Machine-learning estimates, not calculations

Task: estimate the ML-estimated r2SCAN+rVV10 result for trigonal Ti₆O(0001) on cubic Xe(110) (remark: this method failed a lab check: work of separation).
Answer: interface separation energy 0.28 J m⁻²

Task: estimate the ML-estimated r2SCAN+rVV10 result for rutile-type IrO₂(110) on ferroelectric orthorhombic HfO₂(100) (remark: this method failed a lab check: work of separation).
Answer: interface separation energy 2.22 J m⁻²